# Surrogate-model predictions (not simulated directly)

formula & space group & functional & imaginary dielectric function ε$_{2}$ (interband only) at 1.5 eV \\
\hline
VRh5Ge4 & P4/mmm & ML-r²SCAN & 27.7 \\
Hf5Ge3Te & P63/mcm & ML-r²SCAN & 22.0 \\